Machine-learning estimates, not calculations

estimated r²SCAN+rVV10 gives orthorhombic TlAgTe (001)/ε-GaSe (0001) a work of separation of 0.21 J/m².
estimated r²SCAN+rVV10 predicts that cubic yttrium hexaboride (110)/brownmillerite barium indate (100) (remark: this method failed a lab check: work of separation) has a work of separation of 2.3 J/m².
estimated r²SCAN+rVV10 gives P4/mmm FePt(001) on F-43m Li2AgSb(110) (remark: this method failed a lab check: work of separation) a work of separation of 2.55 J/m².
estimated r²SCAN+rVV10 gives trigonal tantalum hemicarbide (0001)/cubic copper(I) bromide (111)A (remark: this method failed a lab check: work of separation) a work of separation of 1.97 J/m².
estimated r²SCAN+rVV10 gives tetragonal cobalt distannide (101)/cubic iron rhodium (100) a work of separation of 3.31 J/m².
estimated r²SCAN+rVV10 predicts that rock-salt terbium arsenide (100)/A15 Nb₃Au (100) has a work of separation of 2.34 J/m².
estimated r²SCAN+rVV10 predicts that tantalum nitride (10-10) (P-6m2)/tetragonal tantalum arsenide (001) has a work of separation of 3.61 J/m².
estimated r²SCAN+rVV10 predicts that marcasite-type copper diselenide (010)/orthorhombic Ir₂Si (100) has a work of separation of 2.28 J/m².
estimated r²SCAN+rVV10 predicts that tetragonal niobium tetratelluride (100)/tetragonal chromium dioxide (110) has a work of separation of 0.78 J/m².
estimated r²SCAN+rVV10 gives P4/nmm BiOI(001) on I-42d ZnSnSb2(100) a work of separation of 0.15 J/m².
estimated r²SCAN+rVV10 gives hexagonal nickel antimonide (0001)/trigonal erbium oxyselenide (0001) (remark: this method failed a lab check: work of separation) a work of separation of 2.31 J/m².
estimated r²SCAN+rVV10 gives cubic dititanium carbide (100)/cubic barium stannate (110) (remark: this method failed a lab check: work of separation) a work of separation of 4.25 J/m².
estimated r²SCAN+rVV10 gives tetragonal iron platinum (001)/rock-salt mercury polonide (100) a work of separation of 2.85 J/m².
estimated r²SCAN+rVV10 predicts that fcc lead (111)/tetragonal titanium trialuminide (112) has a work of separation of 1.52 J/m².
estimated r²SCAN+rVV10 predicts that α-CdP₂ (100)/tetragonal CdZnTe₂ (100) [zincblende (110)] has a work of separation of 0.47 J/m².
estimated r²SCAN+rVV10 gives orthorhombic FeAl₆ (111)/delafossite PtCoO₂ (0001) a work of separation of 6.13 J/m².